A fitted model's guesses for real and hypothetical materials:

Calculations on EuBTeO6 (P-31c) with ML-r2SCAN+U yield a mh of 5.2 mₑ. Calculations on TlUCl6 (C2/m) with ML-r2SCAN+rVV10 yield a mh of 8.7 mₑ. Calculations on Li2ZnAlF7 (Imma) with ML-r2SCAN yield a mh of 3.6 mₑ. With ML-r2SCAN+U, we obtain for Li8NiAg2SnO12 (P3m1) a mh of 3.8 mₑ. Calculations on Rb2Ni3Se4 (Fddd) with ML-r2SCAN+rVV10, without spin-orbit coupling, averaged at 300 K, over all directions yield an average hole effective mass of 1.96 mₑ. With ML-r2SCAN+rVV10, we obtain for SiGeB26H38N2O8 (C2) a mh of 15.4 mₑ. With ML-r2SCAN+rVV10, we obtain for C20H10F2N2O2 (P-1) a mh of 5.3 mₑ. Calculations on C18H16O5S (P-1) with ML-r2SCAN yield a mh of 10.9 mₑ. With ML-r2SCAN+rVV10, we obtain for C12H16Cl2Sb2Si (P-1) a mh of 5.2 mₑ. Calculations on Al2UO6 (P-31m) with ML-r2SCAN yield a mh of 1.73 mₑ. Calculations on Fr2KMnF6 (I4/mmm) with ML-r2SCAN+U yield a mh of 7.4 mₑ. With ML-r2SCAN, we obtain for Cd4OH6 (P42/nmc) a mh of 0.78 mₑ. With ML-r2SCAN, we obtain for La5Nb2O12 (C2/m) a mh of 12.5 mₑ. With ML-HSE06, we obtain for copper(II) tantalate (P42/mnm) a mh of 3.5 mₑ. Calculations on thallium hexachlorostannate (Fm-3m) with ML-r2SCAN+rVV10 yield a mh of 1.56 mₑ. With ML-r2SCAN, we obtain for NaZnWN3 (Pmma) a mh of 1.14 mₑ.